Estimates, from a fitted model

# ML-estimated compression modulus [gigapascals]; ML-estimated isotropic shear modulus [gigapascals]; ML-estimated formation enthalpy [eV/at.]
Cr₂GeSe₄: 56, 31.4, -0.57
La₂Sc: 33.2, 17.3, -0.06
Ce₀.₉La₀.₁Br₃: 29.0, 13.0, -2.3
LiInFe₄O₈: 164, 61, -1.8
V₀.₉₇Ta₀.₀₃: 162, 42.1, -0.05
SrZr₃O₇: 163, 86, -3.7
Ca₇O₁₂PdPt₂: 126, 56, -2.4
MoPtMn: 210, 99, -0.31
europium dibromide (EuBr₂): 28.8, 12.5, -2.4
Sr₆B₁₀O₂₁: 74, 35.7, -3.0
Fe₀.₇₇Au₀.₂₃ (Fm-3m): 130, 49.4, 0.08
DyGeHf: 92, 51, -0.79
K₉BeGe₂As₃O₁₇: 43.0, 22.0, -2.0
Zr0.5Ti0.001O2.499: 51, 26.9, -1.9
CeFeRh₅: 188, 75, -0.41
cobalt monohydride (CoH): 196, 97, 0.01
Mg2As1.37P0.63O7: 108, 57, -2.4
YCO₃F: 109, 47.7, -3.0
Li₃Tm₄TaSn₄O₁₈: 144, 69, -2.8
Pr₂Ir₂N₀.₀₈O₆.₉₂: 187, 67, -2.3
Ba₂.₂₆NbO₈.₅Sr₀.₇₄W: 90, 51, -3.0
Zr₅NiSb₃: 118, 67, -0.8
Fe₂HgS₄: 43.4, 18.1, -0.47
MgH₂Cl₂O₅ (P6₅): 21.7, 13.7, -0.74